ML-r2SCAN with HSE06 band edges gives a HfRu contact on β-Ga2O3(010) (remark: this method failed a lab check) an n-SBH of 0.11 eV.
ML-HSE06 gives the orthorhombic CaHfO3(101) surface (Pnma) (from the bulk band edges) an ionization energy of 6.63 eV.
ML-r2SCAN predicts that NbTc on amorphous Al2O3 (remark: a learned potential made the glass; this method failed a lab check) has an EWF of 3.98 eV.
ML-HSE06 on a learned potential's paths gives migration of the lutetium vacancy in orthorhombic LuBiO3 (Pnma) (ion charge: 2, path: the easiest) a migration barrier of 2.97 eV.
ML-r2SCAN+D3 predicts that amorphous As9Si5Se86 (remark: a learned potential made the glass) has an energy of formation (E_form) of 0.00 eV/atom.
ML-r2SCAN gives GdCrFe2Co4Ni2 (P-6m2) a formation energy of -0.02 eV/atom.
ML-r2SCAN+rVV10 predicts that amorphous Sb19Se51Te30 (remark: a learned potential made the glass) has a Young's modulus of elasticity of 18.7 GPa.
ML-HSE06 gives tetragonal Pt5ZnAs (P4/mmm) an estimated band gap of 0.00 eV.
ML-r2SCAN+rVV10 gives NiFe2O4(100) [spinel (110)] deposited on Mo2C(110) (remark: this method failed a lab check) a work of separation of 3.54 J m-2.
ML-r2SCAN+rVV10 with HSE06 band edges gives Os(0001)/CaZrO3(001) an n-SBH of 2.06 eV.
ML-r2SCAN, quasi-harmonic to first order predicts that tetragonal Ba3Pt (P4/nmm) has a r2SCAN-calculated average linear thermal expansivity at T = 300 K of 16.6 ppm/°C.
ML-r2SCAN gives Ti6C4As (Cmcm) an average linear thermal expansivity at T = 300 K of 6.6 ppm/°C.
ML-r2SCAN predicts that the (101) surface of RbPd2Ga (Pmna) has a surface energy of 0.47 J m-2.
ML-r2SCAN with HSE06 band edges gives interstitial hydrogen (H_i) in rhombohedral MgCN2 (R-3m) (growth conditions giving the lowest defect formation energy) (remark: further charges may be stable) a ΔHf (EF = E_VBM + Eg/2) of 2.55 eV.
ML-r2SCAN+rVV10 gives triclinic KRb3Mg2Br6Cl2 (P-1) an estimated band gap of 4.73 eV.
ML-HSE06 predicts that monoclinic SrLuYTiO6 (Pc) has an estimated band gap of 4.84 eV.